Ag$_{13}$Li$_8$Nd$_{12}$Pd$_{13}$ (space group No. 229) by ML-DFT (r2SCAN) -> reflectance (450 nm) 44.3 %
Ge$_2$S$_3$Sc$_{12}$Se$_3$Si$_4$ (space group No. 12) by ML-DFT (r2SCAN) -> reflectance (450 nm) 38.4 %
Sc6SnSi2 (space group Immm) by ML-DFT (r2SCAN) -> reflectance (450 nm) 45.8 %
B$_4$Cu$_{16}$Y$_5$Zr$_{15}$ (space group No. 123) by ML-DFT (r2SCAN) -> reflectance (450 nm) 47.4 %
Ba$_2$CuPd$_2$ (space group No. 15) by ML-DFT (r2SCAN) -> reflectance (450 nm) 42.5 %
RuScZr$_2$ (space group No. 99) by ML-DFT (r2SCAN) -> reflectance (450 nm) 51.1 %
BiZn$_7$ (space group No. 225) by ML-DFT (r2SCAN) -> reflectance (450 nm) 80.7 %
Ca3Mg3Ni2 (space group C2/m) by ML-DFT (r2SCAN) -> reflectance (450 nm) 59.7 %
As$_4$Mn$_3$Pd$_6$RuTi (space group No. 160) by ML-DFT (r2SCAN) -> reflectance (450 nm) 47.4 %
Ca$_{15}$Cu$_8$Ti$_4$ (space group No. 142) by ML-DFT (r2SCAN) -> reflectance (450 nm) 52.6 %
V2Ga3Ge2 (space group C2/m) by ML-DFT (r2SCAN) -> reflectance (450 nm) 53.5 %
ZnMg3Te2 (space group I4/mmm) by ML-r²SCAN+rVV10 -> reflectance (450 nm) 44.4 %
Ga$_3$LaRu$_2$ (space group No. 191) by ML-DFT (r2SCAN) -> reflectance (450 nm) 43.8 %
VW$_8$ (space group No. 139) by ML-DFT (r2SCAN) -> reflectance (450 nm) 52.8 %
Ta14NbAl (space group Cmmm) by ML-DFT (r2SCAN) -> reflectance (450 nm) 45.1 %
AlCu$_2$Sb$_3$ (space group No. 123) by ML-DFT (r2SCAN) -> reflectance (450 nm) 60.2 %
GeRu$_2$V (space group No. 11) by ML-DFT (r2SCAN) -> reflectance (450 nm) 59.2 %
triniobium tin (Nb$_3$Sn) (space group No. 223) by ML-DFT (r2SCAN) -> reflectance (450 nm) 54.2 %
Ta6Nb3Zn (space group P21/m) by ML-DFT (r2SCAN) -> reflectance (450 nm) 50.5 %
PtTiZn (space group No. 164) by ML-DFT (r2SCAN) -> reflectance (450 nm) 48.5 %
Al$_2$Cu$_2$MgPd$_{13}$Zn$_{10}$ (space group No. 111) by ML-DFT (r2SCAN) -> reflectance (450 nm) 46.5 %
Li3Ti5Pt2O14 (space group P4mm) by ML-DFT (r2SCAN) -> reflectance (450 nm) 20.3 %
In3Pt4Ga4 (space group Immm) by ML-DFT (r2SCAN) -> reflectance (450 nm) 55.9 %
CoCu$_2$MgSn$_4$ (space group No. 99) by ML-DFT (r2SCAN) -> reflectance (450 nm) 64.6 %